# A fitted model's guesses for possibly hypothetical materials (not calculations)

Calculations on R-3m Sb(0001) on Fm-3m SnTe(111) with ML-r2SCAN+rVV10 (remark: this method failed a lab check) yield a work of separation of 0.39 J/m². Calculations on R-3 MnTiO3(0001) on P63/mmc SrIn2P2(0001) with ML-r2SCAN+rVV10 (remark: this method failed a lab check) yield a work of separation of 1.13 J/m².